Estimates for ideal, clean interfaces

compound & theory & remark & work of separation [J/m²] \\
\hline
PbSe(100) covered by Cs(100) & surrogate r²SCAN+rVV10 & this method failed a lab check: work of separation & 0.49 \\
SnSb2Te4(0001) covered by YbIn(110) & surrogate r²SCAN+rVV10 & this method failed a lab check: work of separation & 1.03 \\
SnO2(100) covered by NbC(100) & surrogate r²SCAN+rVV10 & this method failed a lab check: work of separation & 1.59 \\
P6/mmm LaGa2(10-12) on Pm-3m YAg(110) & surrogate r²SCAN+rVV10 & - & 2.09 \\
Hf2Si(101) covered by hexagonal Co(10-10) & surrogate r²SCAN+rVV10 & - & 4.2 \\
GaSb(110) covered by TiO(20-1) & surrogate r²SCAN+rVV10 & this method failed a lab check: work of separation & 1.39 \\
Li(110) covered by Au(111) & surrogate r²SCAN+rVV10 & - & 2.38 \\
I4/mmm ZrAl3(001) on Pm-3m HfIr3(111) & surrogate r²SCAN+rVV10 & - & 4.7 \\
KBr(100) covered by TlF3(010) & surrogate r²SCAN+rVV10 & - & 0.47 \\
rhombohedral LaAlO3(11-20) covered by PrMg(110) & surrogate r²SCAN+rVV10 & this method failed a lab check: work of separation & 2.04 \\
InSb(110) covered by Ag3PS4(100) & surrogate r²SCAN+rVV10 & - & 0.65 \\
Li2Se(110) covered by Y2Ti2O7(110) & surrogate r²SCAN+rVV10 & - & 0.68 \\
Pm-3n Nb3Au(111) on Fm-3m Pb(111) & surrogate r²SCAN+rVV10 & - & 2.38 \\
ThN(100) covered by HfMo2(100) & surrogate r²SCAN+rVV10 & - & 3.56 \\
Im-3m W(100) on I4/mcm Ba3TiS5(001) & surrogate r²SCAN+rVV10 & this method failed a lab check: work of separation & 1.31 \\
P42/mnm ZnSb2O6(100) on Fm-3m AgBr(100) & surrogate r²SCAN+rVV10 & - & 0.49 \\
Zr3GeO8(001) covered by KAlF4(001) & surrogate r²SCAN+rVV10 & - & 0.3 \\
CaMoO4(001) covered by LaSn3(100) & surrogate r²SCAN+rVV10 & this method failed a lab check: work of separation & 0.94 \\
Fm-3m HfC(100) on Cmcm Pd3S(001) & surrogate r²SCAN+rVV10 & - & 2.47 \\
P4/mmm SrNb4O6(001) on I4/mmm In(110) & surrogate r²SCAN+rVV10 & - & 0.88 \\
PtSb(10-10) covered by RuO2(110) & surrogate r²SCAN+rVV10 & - & 1.09 \\
MgGeO3(110) covered by WN(10-10) & surrogate r²SCAN+rVV10 & this method failed a lab check: work of separation & 0.79 \\
HfW2(100) covered by TiSe(10-10) & surrogate r²SCAN+rVV10 & - & 2.82 \\
CaCN2(01-12) covered by MnIr(110) & surrogate r²SCAN+rVV10 & this method failed a lab check: work of separation & 1.06 \\